Machine-learning estimates, not calculations

We ran estimated r2SCAN meta-GGA on diffusion of the Mg(N)-Va(N) complex in WC-type TaN and found that its migration barrier is 4.97 eV.